{"compound": "VPd3 on Si(001), with segregated Zn", "method": "ML-r²SCAN", "interface energy [J/m²]": -0.52}
{"compound": "amorphous 78SiO2-18.3B2O3-3.7P2O5 (mol%)", "method": "ML-r²SCAN+rVV10", "remark": "a learned potential made the glass", "Young's modulus [GPa]": 48.4}
{"compound": "rhombohedral Rh7Ba3B2", "space_group": "R-3m", "method": "ML-r²SCAN", "formation energy [eV/atom]": -0.37}
{"compound": "orthorhombic Al2Ba3F12", "space_group": "Pnnm", "system": "Ti_Al defect", "method": "ML-DD-RSH-CAM", "remark": "further charges may be stable", "transition level above valence band (+1/0) [eV]": 5.80}
{"compound": "a-Hf30Sb16Te54", "method": "ML-r²SCAN+rVV10", "remark": "a learned potential made the glass", "formation energy [eV/atom]": -0.52}
{"compound": "scheelite dysprosium vanadate", "system": "(001) face", "method": "ML-r²SCAN", "remark": "4f levels left out", "ionization energy [eV]": 7.56}
{"compound": "Mg2AsN3", "space_group": "Cmc21", "system": "(100) surface", "method": "ML-r²SCAN", "ionization energy [eV]": 4.55}
{"compound": "Ca2Bi3Te4F2", "space_group": "P-3m1", "method": "ML-r²SCAN+rVV10", "bulk modulus [GPa]": 35.5}